Estimated by a model fitted to DFT

Compound  Functional  Remark  Result
orthorhombic TcP3(100) deposited on orthorhombic Zn2SnO4(101) [spinel (111)]  surrogate r2SCAN+rVV10  -  work per unit area to separate the interface into two free surfaces 0.99 J m-2
Zr(0001) on FeB-structured ZrSi(210)  surrogate r2SCAN+rVV10  this method has passed no lab check, and failed one on pairs that react  reversible work per unit area to separate the interface into two free surfaces 3.59 J m-2